Surrogate-model predictions for materials that may not exist.

[ML-r²SCAN] K₂NiFe(CAs)₆ (Fm-3m, No. 225): predicted bandgap = 1.23 eV
[ML-HSE06] Rb₆SrBr₈ (rubidium strontium bromide) (R-3, No. 148): predicted bandgap = 5.42 eV
[ML-r²SCAN+U] Ca₃Ni₄Mn(SO₄)₈ (11-3) surface (C2/m, No. 12): surface formation energy = 0.54 J m⁻²
[ML-r²SCAN+rVV10] Ir(100)/InSe monolayer junction: rigid work of separation = 2.04 J m⁻²
[ML-r²SCAN] Ca-Y-In-Mg compound CaYInMg (F-43m, No. 216): heat of formation = -0.35 eV/atom
[ML-r²SCAN] Cu₃V₄Se₈ (copper vanadium selenide) (Cm, No. 8), copper–vanadium anti-site defect pair, charge: 0: energy cost of swapping two nearby atoms = 0.84 eV
[ML-r²SCAN] La3YTi4Se4O10 (Fmmm): shear elastic modulus = 57 GPa
[ML-HSE06] Ba₃Bi₂WO₉ (barium bismuth tungsten oxide) (P-3c1, No. 165), (10-12) slab, from the bulk band edges: VBM depth below vacuum = 5.20 eV